Learned estimates of DFT results (not calculations):

| Crystal | Theory | Remark | VBO (first layer − the second layer) [eV] |
|---|---|---|---|
| In<sub>x</sub>Ga<sub>1−x</sub>As (x = 0.6875)/GaSb grown on AlP<sub>0.25</sub>Sb<sub>0.75</sub>(110) | ML-HSE06+SOC | this method failed a lab check | -0.73 |
| GaSb/In0.0625Ga0.9375As on InAs(110) | ML-HSE06+SOC | this method failed a lab check | 0.36 |
| AlP/Cd0.0625Mg0.9375Se on GaSb(001) | ML-HSE06+SOC | this method failed a lab check | 1.19 |
| In<sub>x</sub>Ga<sub>1−x</sub>P (x = 0.9375)/GaAs grown on AlAs(001) | ML-HSE06+SOC | this method failed a lab check | -0.32 |
| GaAs<sub>1−x</sub>P<sub>x</sub> (x = 0.25)/In<sub>0.125</sub>Al<sub>0.125</sub>Ga<sub>0.75</sub>As<sub>0.8125</sub>Sb<sub>0.1875</sub> grown on GaAs(001) | ML-HSE06+SOC | this method failed a lab check | -0.36 |
| AlAs/In<sub>0.0625</sub>Al<sub>0.9375</sub>As<sub>0.5</sub>P<sub>0.5</sub> grown on InP(001) | ML-HSE06+SOC | this method failed a lab check | 0.08 |
| Al<sub>0.5</sub>Ga<sub>0.5</sub>As<sub>0.75</sub>Sb<sub>0.25</sub>/InP grown on InAs<sub>0.9375</sub>Sb<sub>0.0625</sub>(001) | ML-HSE06+SOC | this method failed a lab check | 0.46 |
| In<sub>0.75</sub>Al<sub>0.25</sub>As<sub>0.25</sub>P<sub>0.75</sub>/Al<sub>0.4375</sub>Ga<sub>0.5625</sub>As<sub>0.625</sub>Sb<sub>0.375</sub> grown on GaAs(110) | ML-HSE06+SOC | this method failed a lab check | -0.65 |
| GaSb/GaAs0.5Sb0.5 on CdS(001) | ML-HSE06+SOC | this method failed a lab check | 0.45 |
| In0.0625Ga0.9375N/Mg0.125Cd0.125Zn0.75O on Mg0.0625Zn0.9375O(0001) | ML-HSE06+SOC | this method failed a lab check | 0.04 |
| Al<sub>x</sub>Ga<sub>1−x</sub>As (x = 0.8125)/In<sub>0.25</sub>Al<sub>0.75</sub>As<sub>0.1875</sub>Sb<sub>0.8125</sub> grown on In<sub>0.625</sub>Al<sub>0.375</sub>As(001) | ML-HSE06+SOC | this method failed a lab check | -0.70 |
| In<sub>0.9375</sub>Al<sub>0.0625</sub>As<sub>0.1875</sub>P<sub>0.8125</sub>/In<sub>0.625</sub>Al<sub>0.3125</sub>Ga<sub>0.0625</sub>As<sub>0.8125</sub>Sb<sub>0.1875</sub> grown on GaSb(001) | ML-HSE06+SOC | this method failed a lab check | -0.26 |
| In<sub>x</sub>Ga<sub>1−x</sub>As (x = 0.25)/GaAs<sub>1−x</sub>P<sub>x</sub> (x = 0.9375) grown on GaAs(001) | ML-HSE06+SOC | this method failed a lab check | 0.36 |
| Zn<sub>x</sub>Cd<sub>1−x</sub>Te (x = 0.0625)/In<sub>x</sub>Al<sub>1−x</sub>Sb (x = 0.625) grown on MgTe(001) | ML-HSE06+SOC | this method failed a lab check | -0.55 |
| Ge/In0.125Al0.0625Ga0.8125As0.75P0.25 on ZnSe(001) | ML-HSE06+SOC | this method failed a lab check | 0.69 |
| AlP/In<sub>x</sub>Al<sub>1−x</sub>As (x = 0.125) grown on GaP(001) | ML-HSE06+SOC | this method failed a lab check | -0.86 |